Machine-learning estimates, not calculations

Lu2Sn2O7 (110) grown on RbHoO2 (10-14) was studied in ML-estimated r2SCAN+rVV10, where its work of separation W_sep equals 1.2 J/m^2.
HoTl (100) grown on Ca (100) was studied in ML-estimated r2SCAN+rVV10, where its work of separation W_sep equals 1.7 J/m^2.
P-3m1 Sm2O2Se(01-11) on Cmcm InI(001) was studied in ML-estimated r2SCAN+rVV10, where its work of separation W_sep equals 0.4 J/m^2.
Within ML-estimated r2SCAN+rVV10, a Pb (001)/A-type sesquioxide-type La2O3 (0001) stack (remark: this method failed a lab check: a work of adhesion's change between two substrates) is found to have a work of separation W_sep of 0.4 J/m^2.
Within ML-estimated r2SCAN+rVV10, RbO (001) grown on Sr2GeSe4 (010) is found to have a work of separation W_sep of 0.8 J/m^2.
FePd (101) grown on CuRhO2 (11-20) was studied in ML-estimated r2SCAN+rVV10 (remark: this method failed a lab check: work of separation), where its work of separation W_sep equals 2.6 J/m^2.
a Sr (001)/fluorite-type BaF2 (111) stack was studied in ML-estimated r2SCAN+rVV10 (remark: this method failed a lab check: a work of adhesion's change between two substrates), where its work of separation W_sep equals 0.5 J/m^2.
Within ML-estimated r2SCAN+rVV10, FeRh (110) grown on tetragonal GeO2 (100) (remark: this method failed a lab check: work of separation) is found to have a work of separation W_sep of 2.6 J/m^2.
Pnma FeB(110) on Pnnm PtGe2(110) was studied in ML-estimated r2SCAN+rVV10, where its work of separation W_sep equals 1.9 J/m^2.
Pm-3m SrMg(100) on Fm-3m LiF(100) was studied in ML-estimated r2SCAN+rVV10 (remark: this method failed a lab check: work of separation), where its work of separation W_sep equals 0.3 J/m^2.
Within ML-estimated r2SCAN+rVV10, Rh2P (111) grown on hexagonal CdSe (11-20) (remark: this method failed a lab check: work of separation) is found to have a work of separation W_sep of 1.1 J/m^2.
Pnma CoB(210) on Fd-3m MgIn2S4(100) was studied in ML-estimated r2SCAN+rVV10 (remark: this method failed a lab check: work of separation), where its work of separation W_sep equals 1.3 J/m^2.
Within ML-estimated r2SCAN+rVV10, NiMnSb (110) grown on RbH (110) (remark: this method failed a lab check: work of separation) is found to have a work of separation W_sep of 1.1 J/m^2.
Pnma ZrPtGe(100) on I4/mcm Ta2Ni(101) was studied in ML-estimated r2SCAN+rVV10, where its work of separation W_sep equals 4 J/m^2.
Hf2Te (001) grown on LaN (100) was studied in ML-estimated r2SCAN+rVV10 (remark: this method failed a lab check: work of separation), where its work of separation W_sep equals 1.5 J/m^2.
Within ML-estimated r2SCAN+rVV10, Cd (10-10) grown on NaI (100) (remark: this method failed a lab check: work of separation) is found to have a work of separation W_sep of 0.3 J/m^2.
I4/m Ga2Te5(121) on P3121 BaZnO2(01-12) was studied in ML-estimated r2SCAN+rVV10, where its work of separation W_sep equals 1 J/m^2.
Within ML-estimated r2SCAN+rVV10, C2/m SrBi2O4(100) on Pbca PdSe2(001) is found to have a work of separation W_sep of 0.3 J/m^2.
Within ML-estimated r2SCAN+rVV10, Au(001) on LaPO4(001) (monazite structure) (remark: this method failed a lab check: a work of adhesion's change between two substrates) is found to have a work of separation W_sep of 0.7 J/m^2.
Ba3V2O8 (0001) grown on Na2Se (111) was studied in ML-estimated r2SCAN+rVV10, where its work of separation W_sep equals 0.6 J/m^2.
Within ML-estimated r2SCAN+rVV10, Gd2BiO2 (001) grown on PbTe (110) (remark: this method failed a lab check: work of separation) is found to have a work of separation W_sep of 1.5 J/m^2.
Co2MnGa (110) grown on Sc4C3 (110) was studied in ML-estimated r2SCAN+rVV10 (remark: this method failed a lab check: work of separation), where its work of separation W_sep equals 2.9 J/m^2.
Within ML-estimated r2SCAN+rVV10, cubic TaN (100) grown on Li3TaO4 (001) (remark: this method failed a lab check: work of separation) is found to have a work of separation W_sep of 2.1 J/m^2.
Within ML-estimated r2SCAN+rVV10, HfB12 (100) grown on AlP (100) (remark: this method failed a lab check: work of separation) is found to have a work of separation W_sep of 2.5 J/m^2.
Ta4AlC3 (0001) grown on LiI (110) was studied in ML-estimated r2SCAN+rVV10 (remark: this method failed a lab check: work of separation), where its work of separation W_sep equals 0.8 J/m^2.
Within ML-estimated r2SCAN+rVV10, Sc2C (0001) grown on TiSi2 (111) (Fddd) is found to have a work of separation W_sep of 2.9 J/m^2.
Ama2 Sr2GeSe4(010) on Fm-3m PbSe(110) was studied in ML-estimated r2SCAN+rVV10, where its work of separation W_sep equals 0.6 J/m^2.
Within ML-estimated r2SCAN+rVV10, R-3m PtCoO2(01-12) on F-43m YNiBi(110) (remark: this method failed a lab check: work of separation) is found to have a work of separation W_sep of 2.7 J/m^2.
a Ta (110)/TiO2-ended cubic perovskite-type BaTiO3 (001) stack was studied in ML-estimated r2SCAN+rVV10 (remark: this method failed a lab check: a work of adhesion's change between two substrates), where its work of separation W_sep equals 3.1 J/m^2.
Within ML-estimated r2SCAN+rVV10, Co2AlSi2 (11-20) grown on CsHgF3 (100) (remark: this method failed a lab check: work of separation) is found to have a work of separation W_sep of 2.8 J/m^2.
P-3m1 Mg3Nb6O11(10-10) on P-3m1 HfS2(0001) was studied in ML-estimated r2SCAN+rVV10, where its work of separation W_sep equals 1.1 J/m^2.
an Ag (001)/Ti-ended Mn5Si3-type Ti5Si3 (10−11) stack was studied in ML-estimated r2SCAN+rVV10 (remark: this method has passed no lab check, and failed one on pairs that react), where its work of separation W_sep equals 2.7 J/m^2.